Crystal; Symmetry; System; Method; IP [eV]
monoclinic CrRbP2Se3S4(110) slab; C2; from the bulk band edges; ML-r²SCAN+rVV10; 5.69
orthorhombic CaSrGe(101) slab; Pnma; from the bulk band edges; ML-r2SCAN; 2.88
triclinic Ba6AcH17OsPd3(11-1) slab; P-1; from the bulk band edges; ML-r2SCAN; 3.27
BaVSe2(PSe4); P21/c; (100) surface, from the bulk band edges; ML-HSE06; 5.78
YAGG (Al2Ga3Y3O12); -; (211) face, from the bulk band edges; ML-HSE06; 7.97
Ca2As2O7; C2/m; (001) surface, from the bulk band edges; ML-r2SCAN; 7.95
rhombohedral Sn2InON3(0001) slab; R-3m; from the bulk band edges; ML-HSE06; 7.34
orthorhombic NiGeO3(001) slab; Pmma; from the bulk band edges; ML-r²SCAN+rVV10; 6.91
rhombohedral AcRbS2(20-25) slab; R-3m; from the bulk band edges; ML-r²SCAN+rVV10; 4.82
monoclinic HfMgGdRb3O6(13-1) slab; C2; from the bulk band edges; ML-r2SCAN; 3.69
orthorhombic Al2U3Y2O14(100) slab; Pnma; from the bulk band edges; ML-HSE06; 5.74
tetragonal ordered Mg0.5Zn0.5O(310) slab; I-42d; from the bulk band edges; ML-r2SCAN; 5.87